Neural-network predictions for possibly hypothetical materials.

NiSmH4 [Cmmm, orthorhombic] was studied in ML-r2SCAN meta-GGA, where its resistivity at 300 K equals 22 μΩ cm.

Within ML-r²SCAN and r²SCAN+rVV10, AcBi3S6 [P21/m] is found to have a static dielectric constant of 35.

Within ML-r²SCAN+rVV10 with HSE06 band edges, a N substitutional on S in FeMg4S5 [R-3m, rhombohedral] (remark: further charges may be stable) is found to have a transition level above valence band (+1/0) of 0.5 eV.

Within an ML model of a dielectric-dependent hybrid with spin–orbit coupling, the PbZrxTi1−xO3 (x = 0.25)/LaScO3 interface on SrZr0.25Ti0.75O3(001) (remark: this method failed a lab check) is found to have an electron barrier from the first layer into the second of 2.8 eV.

Within ML-r2SCAN meta-GGA, Ca3Y3Pd6Au2 [P4/mmm] is found to have a predicted band gap of 0.0 eV.

C26H18F8N4S8 [P-1, triclinic] was studied in ML-HSE06 hybrid DFT, where its predicted band gap equals 0.9 eV.

The (010) facet of TaEuCsGeS9 [P-1, triclinic] was studied in ML-r²SCAN+rVV10, where its surface energy equals 0.2 J/m2.

Within ML-HSE06 hybrid DFT, Ta2CuF12 [P-1, triclinic] is found to have a predicted band gap of 5.0 eV.

the a-SiO2/a-HfO2 interface with Ba–Sr oxide interlayer (cation ratio 75:25) was studied in ML-r2SCAN meta-GGA (remark: a learned potential made the glass; this method failed a lab check; the HfO2 is largely crystalline), where its threshold shift equals -1.33 V.

The (001) facet of Co2SmGe2 [I4/mmm, tetragonal] was studied in ML-r2SCAN meta-GGA, where its surface energy equals 1.4 J/m2.

Within ML-r²SCAN+rVV10 with HSE06 band edges, Fm-3m SnTe(111) on Pbam PbZrO3(100) is found to have a valence offset (film less substrate) of 2.2 eV.

La5Sb3 [Pnma, orthorhombic] was studied in ML-r²SCAN+rVV10, where its predicted band gap equals 0.0 eV.

Au and Ca on each other's sites in Au9Bi3Ca7 [Cmcm, orthorhombic] (charge: 0) was studied in ML-r2SCAN meta-GGA, where its energy to exchange two nearby atoms equals 1.6 eV.

Within ML-r²SCAN+U on a learned potential's paths, Y diffusing interstitially in Mn2Y2S7 [Fd-3m, cubic] (ion charge: 3, path: the easiest) is found to have a migration barrier of 1.7 eV.

An interstitial H atom in Ga8SbAs7 [F-43m, cubic] was studied in an ML model of the study of a defect (r²SCAN, against HSE06's band edges) (remark: further charges may be stable), where its defect's formation energy in mid-gap, under the growth that favours it equals 2.0 eV.

The (112) facet of InSrIr2 [I4/mmm, tetragonal] was studied in ML-r2SCAN meta-GGA, where its adsorption energy of H by r2SCAN equals -1.0 eV.

CdSe/In0.375Ga0.625As0.5625Sb0.4375 on InAs0.8125Sb0.1875(001) was studied in ML-HSE06 with spin–orbit coupling (remark: this method failed a lab check), where its hole barrier from the first layer into the second equals -1.2 eV.

The (010) facet of In2SbTe3 [Immm, orthorhombic] was studied in ML-RPBE, where its work function equals 4.2 eV.

Ia-3 AgSbF6(110) on R3c BiAlO3(11-20) was studied in ML-r²SCAN+rVV10 with HSE06 band edges, where its valence offset (film less substrate) equals -0.7 eV.

Within ML-r2SCAN meta-GGA, the (010) surface of Ac2S3 [Cc] is found to have an ionization potential of 5.1 eV.

Within ML-r2SCAN meta-GGA, GePO3F [P2_1/c, monoclinic] is found to have a bulk modulus of 19 GPa.

Within ML-r²SCAN+rVV10, the NbSi2(11−21)/Al(001) interface (remark: this method failed a lab check) is found to have a work of separation of 2.6 J/m².

Within ML-r²SCAN+rVV10, NaSc7Te4Se16 [I-4] is found to have a predicted band gap of 0.2 eV.

La3Ta13 [Amm2] was studied in ML-r2SCAN meta-GGA, where its plasma frequency equals 3.5 eV.